Estimates, from a fitted model

# ML-estimated thermal conductivity [W/(m K)]; ML-estimated highest phonon frequency ω_max [cm^-1]; ML-estimated Debye temperature [kelvin]; ML-estimated volume per atom [Å³]
O6RbSbSe = 2.84, 922, 324, 15.44
Al0.22Ga0.78N = 33.3, 742, 666, 11.24
GaMo4Rb2Se10 = 1.28, 354, 181, 25.5
AlSe (aluminum monoselenide) = 14.3, 445, 243, 24.3
CrSbSc = 4.65, 250, 314, 19.59
Li2LuBrF8 = 1.15, 623, 260, 13.48
Zn0.84Be0.0368Cd0.0032Mg0.12Se (F-43m) = 3.85, 392, 271, 22.9
Sc2Si2S7 = 2.91, 626, 342, 21.6
Cd0.03Zn0.97Te = 7.5, 187, 223, 28.2
RbAsPt3 = 12.4, 249, 168, 21.0
RbTe3H4C3N3O = 1.44, 3293, 161, 19.12
Al3CuBr3Cl8 = 0.97, 559, 155, 27.9
Sb4Si5 = 7.7, 421, 281, 25.4
InO8TlW2 = 2.25, 985, 240, 16.70
PbSc2Se4 = 1.24, 261, 235, 24.5
Cu3NbS3.91Se0.09 = 3.77, 432, 289, 20.4